# A fitted model's guesses for real and hypothetical materials (not simulated directly)

Within ML-HSE06 hybrid DFT, a (10-1)-oriented surface of As2BaO8Si (space group C2/m, monoclinic) (from the bulk band edges) is found to have an ionization potential (IP) of 9.19 eV.

Within ML-HSE06 hybrid DFT, a (10-11)-oriented surface of O12OsPr6 (space group R-3, rhombohedral) (from the bulk band edges) (remark: 4f levels left out) is found to have an ionization potential (IP) of 5.33 eV.

Within ML-HSE06 hybrid DFT, a (20-1)-oriented surface of ClInP4Sb2 (space group C2/m, monoclinic) (from the bulk band edges) is found to have an ionization potential (IP) of 5.83 eV.

A (010)-oriented surface of AlCr2F15Mg2 (space group P1, triclinic) (from the bulk band edges) was studied in ML-r2SCAN+U, where its ionization potential (IP) equals 9.49 eV.

A (101)-oriented surface of magnesium molybdate (space group P-1, triclinic) (from the bulk band edges) was studied in ML-r2SCAN meta-GGA, where its ionization potential (IP) equals 7.71 eV.

A (001)-oriented surface of Cl6Na2Ru (space group C2/m, monoclinic) (from the bulk band edges) was studied in ML-r2SCAN+rVV10, where its ionization potential (IP) equals 6.60 eV.

Within ML-HSE06 hybrid DFT, the (100) surface of CdBeSe2 (space group Pna21) (from the bulk band edges) is found to have an ionization potential (IP) of 6.32 eV.

A (11-22)-oriented surface of BaMoO6Pd (space group P312, trigonal) (from the bulk band edges) was studied in ML-r2SCAN meta-GGA, where its ionization potential (IP) equals 6.50 eV.

A (112)-oriented surface of BeCu2O2 (space group I41/acd, tetragonal) (from the bulk band edges) was studied in ML-HSE06 hybrid DFT, where its ionization potential (IP) equals 5.71 eV.

A (0001)-oriented surface of N2SeZr2 (space group P63/mmc, hexagonal) (from the bulk band edges) was studied in ML-HSE06 hybrid DFT, where its ionization potential (IP) equals 6.43 eV.

A (201)-oriented surface of NaP2S6Tb (space group P-1, triclinic) (from the bulk band edges) was studied in ML-r2SCAN+rVV10 (remark: 4f levels left out), where its ionization potential (IP) equals 6.30 eV.

Within ML-HSE06 hybrid DFT, the (013) surface of C6H8CdN10O2 (space group Fdd2) (from the bulk band edges) is found to have an ionization potential (IP) of 7.58 eV.